Neural-network predictions for possibly hypothetical materials (not calculations).

- Co1 Rh1 Sn1 (Pnma): ML-DFT (PBEsol) predicted bandgap energy 0.00 eV
- MgWO₄(010) (wolframite type) covered by NiAl(110): ML-r²SCAN+rVV10 with HSE06 band edges electron Schottky barrier 0.63 eV
- BaZnF4 (Cmc21), Y on Ba's site, in the growth that favours it most: ML-r²SCAN with HSE06 band edges (remark: further charges may be stable) formation energy for EF in the middle of the band gap -0.02 eV
- monolayer Bi₂Te₃ contacted by PtTe: ML-r²SCAN+rVV10 unrelaxed work of adhesion 0.31 J m⁻²
- film of ReO₃ on Cd₂SeTe(001): ML-r²SCAN with HSE06 band edges (remark: this method failed a lab check) electron Schottky barrier 0.61 eV
- (0001)-oriented Co6 Ge6 Hf1 surface (P6/mmm): ML-RPBE ΔE_C (RPBE) 2.39 eV
- film of Ar(110) [Fm3̄m] on SnSe(100) [Pnma]: ML-r²SCAN+rVV10 with HSE06 band edges valence-band offset (Ar minus SnSe) -6.31 eV
- (001)-oriented Ca1 In9 Y2 surface (P4/mmm): ML-RPBE ΔE_ads(CO) at the RPBE level -0.70 eV
- amorphous W61La27Ba12 oxide: ML-r²SCAN+rVV10 (remark: a learned potential made the glass) per-atom formation energy -2.78 eV atom⁻¹
- Ca4Ge4O11 (P1), at 300 K: ML-r²SCAN+rVV10 kL (no isotope scattering) 2.97 W m-1 K-1
- Al₀.₆₂Si₀.₁₉Ba₀.₁₂Y₀.₀₇Ox glass: ML-r²SCAN with HSE06's shift (remark: a learned potential made the glass; this method failed a lab check) predicted E_Tauc 6.01 eV
- (010)-oriented Ag5 Pd6 Ta1 surface (Cmmm): ML-RPBE ΔE_ads(CO) at the RPBE level -0.66 eV
- Al1 Ge2 Ni1 (P3m1), aluminum vacancy migration, path: the easiest: ML-r²SCAN on a learned potential's paths activation energy for migration 0.90 eV
- AlAs0.4375P0.5625/Si0.78125Ge0.125Sn0.09375 on Si0.875Ge0.125(001): ML-HSE06+SOC (remark: this method failed a lab check) conduction-band offset (Si₀.₇₈₁₂₅Ge₀.₁₂₅Sn₀.₀₉₃₇₅ minus AlAs₀.₄₃₇₅P₀.₅₆₂₅) 0.00 eV
- Ag1 Au6 Cu1 O16 (R3̄m): ML-r²SCAN+rVV10 incompressibility 82 GPa
- Ge–Si₁₋ₓGeₓ (x = 0.28125) heterointerface, coherently strained to (001)-oriented Si₀.₈₁₂₅Ge₀.₁₈₇₅: ML-HSE06+SOC (remark: this method failed a lab check) valence-band offset (Ge minus Si₀.₇₁₈₇₅Ge₀.₂₈₁₂₅) 0.77 eV
- Co1 Pt1 Ti4 (P6̄2m): ML-rev-vdW-DF2 heat of formation -0.50 eV atom⁻¹
- Au1 O2 Zr1 (R3̄m): ML-r²SCANh predicted bandgap energy 0.04 eV
- Lu6 O12 W1 (R3̄): ML-DFT (r2SCAN) static dielectric constant κ 23.5
- Ag1 Bi1 Ir1 (P2₁/c): ML-DFT (r2SCAN) heat of formation 0.12 eV atom⁻¹
- MgPdGe2O6 (C2/c): ML-r²SCAN+U and HSE06 high-frequency dielectric constant 3.64
- ZrMo₂(111) [Fd3̄m]/InSe(0001) [P6̄m2] interface: ML-r²SCAN+rVV10 with HSE06 band edges (remark: this method failed a lab check) electron Schottky barrier 0.73 eV
- Ca3 Ga2 Ho1 (Pmc2₁): ML-DFT (r2SCAN) (remark: 4f levels left out) predicted bandgap energy 0.00 eV
- GeP₂ (germanium diphosphide) (Pbam), Va(P): ML-hybrid DFT (HSE06) (remark: further charges may be stable) donor level (+1/0) above Ev 0.47 eV